Estimates, from a fitted model

For each compound: ML-estimated forbidden gap [eV]; ML-estimated bulk modulus [gigapascals]; ML-estimated shear modulus [GPa]; ML-estimated enthalpy of formation [eV/atom]; ML-estimated linear thermal expansion coefficient [10⁻⁶/K]
La4Hf4BaO15 5.2 160 80 -3.83 8.9
KBiP2O6 3.7 40 23 -2.21 16.2
Sr$_2$MoO$_6$ 2.9 70 35 -2.58 13.9
PrSeF 2.3 90 47 -3.17 13.1
CsErCdSe$_3$ 2.5 25 15 -1.55 19.1
Cs$_2$NaBSb$_2$Cl$_{16}$ 3.1 9 4.9 -1.29 34.5
Ba0.7Sr0.3Te 3.2 34 19 -2.00 15.1
Lu$_{0.36}$Nd$_{0.64}$VO$_4$ 3.5 120 48 -3.14 4.6
Gd$_2$Ir$_2$S$_7$ (No. 227) 1.2 110 52 -1.30 8.7
Zr$_3$CoGeN$_6$ 1.7 200 100 -1.18 8.8
Ba$_2$B$_2$CuTe$_2$O$_{12}$ 2.8 74 36 -2.15 10.4
Li$_2$EuSnS$_4$ 2.2 41 22 -1.46 14.7
Li$_{4.57}$Al$_{0.43}$TeO$_6$ 4.8 90 57 -2.17 19.6
Ba2As0.95Bi1.05Se5 1.2 37 20 -1.17 16.3
KFeTe$_{0.2}$Se$_{1.8}$O$_8$ 2.4 34 22 -1.24 15.8
InGaHgSe4 1.7 36 19 -0.58 9.1
Cd$_{0.1}$Zn$_{0.9}$I$_2$ 4.0 15 7.8 -0.74 22.3
Fe$_2$B$_3$HO$_8$ (No. 62) 2.6 130 62 -2.12 8.2
Al$_{0.01}$Cd$_{0.99}$Sb$_{0.05}$Te$_{0.95}$ 1.4 41 14 -0.48 5.4
Cu$_2$Mo$_3$O$_4$ 0.9 170 69 -1.27 9.1
Sn$_{0.95}$Ge$_{0.05}$Se 0.8 34 18 -0.44 16.3
K$_2$Al$_3$CuSe$_6$ 2.6 30 14 -1.19 19.5
BeSiAs2 1.7 90 60 -0.29 5.3
SbPrSe3 0.9 51 22 -1.20 14.8